Machine-learning estimates, not calculations

The F-O pair (F_O–O_i) in α-quartz SiO2 was studied in ML-estimated HSE06, where its binding energy (positive if they attract) (between neutral defects) equals 4.67 eV. The C-Zn pair (C_N–Zn_Si) in beta-Si3N4 (P63/m) was studied in estimated HSE06, where its binding energy (positive if they attract) (C_N(+1) + Zn_Si(0) → C_N–Zn_Si(+1)) equals 1.95 eV. Within ML-predicted HSE06, the Mg-Cl pair (Mg_Ga–Cl_i) in beta-Ga2O3 is found to have a binding energy (positive if they attract) (Mg_Ga(-1) + Cl_i(0) → Mg_Ga–Cl_i(-1)) of 0.44 eV. The Fe-N pair (Fe_i–N_i) in bixbyite In2O3 was studied in estimated HSE06, where its binding energy (positive if they attract) (Fe_i(+1) + N_i(0) → Fe_i–N_i(+1)) equals 1.42 eV. The Sb-Cl pair (Sb_Si–Cl_i) in 4H-SiC was studied in ML-predicted HSE06, where its binding energy (positive if they attract) (Sb_Si(+1) + Cl_i(-1) → Sb_Si–Cl_i(0)) equals 0.55 eV. Within surrogate HSE06, Ag on Ge's site next to Te on Ge's site in diamond-cubic Ge (Fd-3m) is found to have a binding energy (positive if they attract) (Ag_Ge(-1) + Te_Ge(+2) → Ag_Ge–Te_Ge(+1)) of 1.19 eV. Within ML-HSE06, the Ge-La pair (Ge_Zr–La_Hf) in monoclinic HfZrO4 (Pc) (long-range-ordered alloy) is found to have a binding energy (positive if they attract) (Fermi level at the host's own trapped hole's level) of 0.41 eV. In on a lattice site adjacent to the vanadium interstitial in Si was studied in ML-predicted HSE06, where its binding energy (positive if they attract) (Fermi level at the valence band's top) equals 0.98 eV.